Estimates from a network trained on simulations for real and hypothetical materials (not first-principles results).

When silicon aluminum oxynitride glass (Si₀.₉₂Al₀.₀₈O₀.₉₈N₀.₆₅₃) is calculated with ML-r²SCAN+rVV10 (remark: a learned potential made the glass), the tensile modulus is 144 GPa.
When amorphous Ga48Sn46In6 oxide is calculated with ML-r²SCAN+rVV10 (remark: a learned potential made the glass), the tensile modulus is 129 GPa.
We ran ML-r²SCAN+rVV10 on hafnium aluminum oxynitride glass (Hf₀.₅₆Al₀.₄₄O₁.₄₀₇N₀.₂₄₈) (remark: a learned potential made the glass) and found that its tensile modulus is 161 GPa.
When amorphous Zn44Ge30Si26 oxide is calculated with ML-r²SCAN+rVV10 (remark: a learned potential made the glass), the tensile modulus is 72 GPa.
When amorphous Si74P20Al6 oxide is calculated with ML-r²SCAN+rVV10 (remark: a learned potential made the glass), the tensile modulus is 63 GPa.
When SiNH glass (atomic ratio Si:N:H = 62:19:19, density 2.312 g/cm³) is calculated with ML-r²SCAN+rVV10 (remark: a learned potential made the glass), the tensile modulus is 111 GPa.
When SnInGaOx glass (Sn:In:Ga = 69:20:11) is calculated with ML-r²SCAN+rVV10 (remark: a learned potential made the glass), the tensile modulus is 125 GPa.
When amorphous Mo39Ti61 is calculated with ML-DFT (r2SCAN) (remark: a learned potential made the glass; the modulus is about 15% above a fully relaxed glass's), the tensile modulus is 104 GPa.
When B₀.₅₂Si₀.₂₄W₀.₂₄ glass (density 2.481 g/cm³) is calculated with ML-r²SCAN+rVV10 (remark: a learned potential made the glass), the tensile modulus is 243 GPa.
We ran ML-r²SCAN+rVV10 on amorphous Al53Hf40Ta7 oxide (remark: a learned potential made the glass) and found that its tensile modulus is 151 GPa.
When amorphous Ga10Se59S31 is calculated with ML-r²SCAN+rVV10 (remark: a learned potential made the glass), the tensile modulus is 14 GPa.
We ran ML-r²SCAN+rVV10 on Se₀.₆₉Ge₀.₁₈S₀.₀₇Sb₀.₀₆ glass (remark: a learned potential made the glass) and found that its tensile modulus is 14 GPa.
When amorphous Si87Mg13 oxynitride with 28% N is calculated with ML-r²SCAN+rVV10 (remark: a learned potential made the glass), the tensile modulus is 116 GPa.
We ran ML-r²SCAN+rVV10 on a-SiCOH (atomic ratio Si:C:O:H = 17:29:10:44, ρ = 2.376 g/cm³) (remark: a learned potential made the glass) and found that its tensile modulus is 146 GPa.
When glassy Co₀.₆₈Hf₀.₁₆Zr₀.₁₆ is calculated with ML-DFT (r2SCAN) (remark: a learned potential made the glass; the modulus is about 15% above a fully relaxed glass's), the tensile modulus is 124 GPa.
We ran ML-r²SCAN+rVV10 on amorphous Ni86Y14 oxynitride with 15% N (remark: a learned potential made the glass) and found that its tensile modulus is 104 GPa.
We ran ML-r²SCAN+rVV10 on silicon strontium oxynitride glass (Si₀.₇₅Sr₀.₂₅O₁.₂₇₃N₀.₃₁₈) (remark: a learned potential made the glass) and found that its tensile modulus is 82 GPa.
When aluminum yttrium lanthanum boron oxynitride glass (Al₀.₃₇Y₀.₃La₀.₂B₀.₁₃O₀.₇₃₄N₀.₅₁) is calculated with ML-r²SCAN+rVV10 (remark: a learned potential made the glass), the tensile modulus is 104 GPa.
When Si₀.₄₆Te₀.₂₇Mg₀.₂₁Lu₀.₀₆O₁.₇₆ glass is calculated with ML-r²SCAN+rVV10 (remark: a learned potential made the glass), the tensile modulus is 66 GPa.
We ran ML-r²SCAN+rVV10 on Co₀.₆₅N₀.₃₅ glass (density 3.434 g/cm³) (remark: a learned potential made the glass) and found that its tensile modulus is 400 GPa.
When amorphous Si43Sr35La22 oxide is calculated with ML-r²SCAN+rVV10 (remark: a learned potential made the glass), the tensile modulus is 67 GPa.
When amorphous Zr58Mo29Ni13 is calculated with ML-DFT (r2SCAN) (remark: a learned potential made the glass; the modulus is about 15% above a fully relaxed glass's), the tensile modulus is 82 GPa.
When BH glass (atomic ratio B:H = 73:27, density 2.062 g/cm³) is calculated with ML-r²SCAN+rVV10 (remark: a learned potential made the glass), the tensile modulus is 244 GPa.
When amorphous Co68Zr12C11Fe9 is calculated with ML-DFT (r2SCAN) (remark: a learned potential made the glass; the modulus is about 15% above a fully relaxed glass's), the tensile modulus is 148 GPa.